Machine-learning estimates, not calculations

At the surrogate HSE level, the Al-K pair (Al_Hf–K_Hf) in monoclinic HfO₂ (P2₁/c, No. 14) (remark: shallow levels aren't counted) shows a (3-/4-) level relative to the valence band maximum of 2.5 eV.